crystal & symmetry & functional & elastic constant (C44) [GPa] \\
\hline
SrSb2O6 (strontium metaantimonate) & P-31m, no. 162 & ML-r2SCAN & 42.5 \\